Values estimated by a neural network for possibly hypothetical materials (not calculations).

tetragonal CsNiCuP₂ (I4̄m2) by ML-r2SCAN -> shear modulus 24.5 GPa